Learned estimates of DFT results for real and hypothetical materials.

| Formula | Symmetry | Method | Valence-band hole effective mass [m_0] |
|---|---|---|---|
| CaRb2P2O7 | P21/c, monoclinic | ML-r2SCAN | 14.6 |
| Bi2Rb3Cs3Se8 | P42/mmc, tetragonal | ML-r2SCAN+rVV10 | 3.7 |
| Rb2La2NpScTe7Au | P63mc, hexagonal | ML-r2SCAN+rVV10 | 0.89 |
| C11H10Cl2Br4OZn | Fdd2, orthorhombic | ML-r2SCAN+rVV10 | 7.9 |